Estimated by a model fitted to DFT

A complex of arsenic on the hafnium site and a Cr_i interstitial in monoclinic HfO2 was studied in estimated HSE06 (remark: shallow levels aren't counted), where its ε(+3/+2) − E_V equals 2.49 eV.